Rough figures, taken from calculations and perturbed at random.

For ScCu on GaN(000-1) (remark: this method failed its lab check), we find the approximate r2SCAN with HSE06 band edges hole Schottky barrier to be 2.47 eV.
Approximate r2SCAN+rVV10 with HSE06 band edges predicts the hole Schottky barrier for Fm-3m ThGe(100) on Fm-3m MgS(100) (remark: this method failed a lab check: a barrier's change between two metals on one substrate) to be about 2.2 eV.
Estimated hole Schottky barrier for InGaP2(001) with a TaNi2 overlayer (remark: this method failed its lab check) (approximate r2SCAN with HSE06 band edges): 0.67 eV.
For amorphous Ca2La2O5 on Si (remark: a learned potential made the glass; this method failed its lab check), the hole barrier height at the approximate r2SCAN with hybrid band edges level of theory is 2.36 eV.
In the case of the gallium telluride monolayer/ruthenium aluminide (110) interface (remark: this method failed a lab check: a barrier's change between two contacts, against spectra), the hole Schottky barrier from approximate r2SCAN+rVV10 with HSE06 band edges is 1.1 eV.
For AlGaSb2(001) with a copper dialuminide overlayer (remark: this method failed its lab check), the hole Schottky barrier at the approximate r2SCAN with HSE06 band edges level of theory is 0.22 eV.
System: Pd3Al/a-Al2O3 (remark: a learned potential made the glass; doubtful); functional: approximate r2SCAN with HSE06 band edges; hole Schottky barrier: 3.86 eV.
The approximate r2SCAN with HSE06 band edges value of the hole Schottky barrier for 3C-SiC(100) with a Pt2Ga3 overlayer (remark: this method failed its lab check) is 1.27 eV.
When silicon(100) with a trimolybdenum silicide overlayer, with N segregated at the interface (remark: this method failed its lab check) is treated with approximate r2SCAN with HSE06 band edges, the hole Schottky barrier is 0.5 eV.
Note that the approximate r2SCAN with HSE06 band edges hole Schottky barrier for zinc sulfide (001) with a Sc3Si5 overlayer (remark: this method failed a lab check: a barrier's change between two contacts on one III–V crystal; this method failed a lab check: a barrier's change between two nitrides or other such compounds on Si or Ge) is 2.07 eV.
Estimated hole Schottky barrier for Cmcm Fe3Al2Si4(001) on Pnma MoO3(100) (remark: this method failed a lab check: a barrier's change between two metals on one substrate) (approximate r2SCAN+rVV10 with HSE06 band edges): 3.00 eV.
Approximate r2SCAN with HSE06 band edges predicts the hole Schottky barrier for largely disordered IrLu/a-Al2O3, with 2 interfacial O atoms per nm² (remark: a learned potential made the glass; doubtful) to be about 4.7 eV.
Applied to a Pm-3m FeNi3(100)/I41/a zirconium germanate (001) Schottky contact (remark: this method failed a lab check: a barrier's change between two metals on one substrate), approximate r2SCAN+rVV10 with HSE06 band edges gives the hole Schottky barrier as about 4.74 eV.
Our approximate r2SCAN with HSE06 band edges estimate of the hole Schottky barrier for Ni3Ge on Ge(110) is -0.23 eV.
The hole Schottky barrier for AlGaSb2(110) with a NiBi2 overlayer (remark: this method failed its lab check), according to approximate r2SCAN with HSE06 band edges, is 0.28 eV.
The approximate r2SCAN+rVV10 with HSE06 band edges hole Schottky barrier for a Pm-3m ScPd3(100)/P42/mnm magnesium fluoride (110) Schottky contact (remark: this method failed a lab check: a barrier's change between two metals on one substrate) is 7.0 eV.
According to approximate r2SCAN with HSE06 band edges, the hole Schottky barrier for silicon(110) with an IrGa overlayer (remark: this method failed its lab check) equals about 0.68 eV.
